# Estimates from a network trained on simulations for materials that may not exist (not calculations)

crystal; symmetry; case; functional; vacuum work function [eV]
(11-20)-oriented rhombohedral VZr2Sb3 surface; R-3m, No. 166; -; ML-PBEsol; 4.33
(101)-oriented monoclinic FeGaTi4 surface; C2/m, No. 12; -; ML-r2SCAN; 3.86
(111)-oriented tetragonal B4TaCr surface; P4/mmm, No. 123; -; ML-r2SCAN; 4.55
(210)-oriented tetragonal CuBaGe surface; P4/m, No. 83; -; ML-r2SCAN; 2.85
(0001)-oriented trigonal IrCo2Al3Sc6Li12 surface; P-31m, No. 162; -; ML-r2SCAN; 2.76
Mn3ZnIr4O16; Cmmm; (010) surface; ML-r2SCAN; 6.58
(10-14)-oriented rhombohedral Th3La5N8 surface; R-3m, No. 166; -; ML-r2SCAN; 1.71
Co4AlSi5; P3m1; (01-11) surface; ML-r2SCAN; 4.78